Values estimated by a neural network for known or invented materials (not simulated directly).

Q: What does ML-r2SCAN and r2SCAN+rVV10 give for GeSiS (P-1)?
A: The clamped-ion dielectric permittivity ε(∞) is 8.9.

Q: What does ML-r²SCAN give for MoAl5 on a GaN(10-10) substrate?
A: The energy per unit interface area is 0.53 J m⁻².

Task: estimate the ML-r²SCAN result for BaB4S7 (Pmn21).
Answer: B_0 71 GPa

Q: What does an ML model of the study of a defect (r2SCAN, against HSE06's band edges) give for the point defect Pt_Ga in Ga3AlP4 (P-43m) (remark: further charges may be stable)?
A: The defect formation enthalpy at mid-gap E_F under the growth conditions most favourable to the defect is 2.51 eV.

Q: What does an ML model of the study of a defect (r2SCAN, against HSE06's band edges) give for vanadium incorporated on the Ta sublattice in TaLiO3 (R3c) (remark: further charges may be stable)?
A: The defect formation enthalpy at mid-gap E_F under the growth conditions most favourable to the defect is 0.86 eV.

Q: What does ML-r²SCAN give for V2Al2Sr3Ba3Ge4 (C2/m)?
A: The B_0 is 33.4 GPa.

Task: estimate the ML-r²SCAN result for Sr2Pt3Au4 (Fmmm).
Answer: estimated E_gap 0.00 eV

Task: estimate the ML-r2SCAN+rVV10 result for amorphous B21Ge22Sb27Se30 (remark: a learned potential made the glass).
Answer: Young's modulus 39.9 GPa

Task: estimate the ML-HSE06 result for C39H31NO4S (P1).
Answer: clamped-ion dielectric permittivity ε(∞) 2.93

Q: What does ML-HSE06 + SOC give for GaAs0.75Sb0.25/In0.1875Ga0.8125As0.375Sb0.625 on InP(001) (remark: this method failed a lab check)?
A: The electron barrier from GaAs0.75Sb0.25 into In0.1875Ga0.8125As0.375Sb0.625 is 0.17 eV.

Q: What does ML-r²SCAN give for Al4P3S15H3 (C2/c)?
A: The effective mass of electrons is 2.15 m_e.

Q: What does ML-r2SCAN with HSE06 band edges give for the point defect Rh_Al in Rh3Al3BaSe9S8 (Pnma) (optimal growth conditions for forming the defect) (remark: further charges may be stable)?
A: The E_form (E_F at midgap) is 0.99 eV.

Q: What does ML-r2SCAN+rVV10 give for Sb6H7Cl2N (P-1)?
A: The effective mass of electrons is 0.54 m_e.

Task: estimate the ML-r²SCAN result for the (1 0 0) surface of Be2Sc2Mg2Na2P2O13 (Pna21).
Answer: VBM depth below vacuum 5.88 eV

Task: estimate the ML-r²SCAN result for clinohedrite (CaZnSiO4·H2O) (temperature: 300).
Answer: r2SCAN-BTE orientationally averaged lattice thermal conductivity at 300 K in the isotopically pure limit 4.6 W m-1 K-1

Q: What does ML-r2SCAN with HSE06 band edges give for the point defect S_i in cubic ScF3 (optimal growth conditions for forming the defect) (remark: further charges may be stable)?
A: The E_form (E_F at midgap) is 3.50 eV.